Formula  Symmetry  Case  Functional  Result
Ga$_{10}$FeBi$_3$P$_8$  P4/mmm, No. 123  -  ML-DFT-r2SCAN  plasma energy in r2SCAN 2.48 eV
fcc Cu  -  isolated W impurity  ML-DFT-r2SCAN  heat of solution from its element 2.58 eV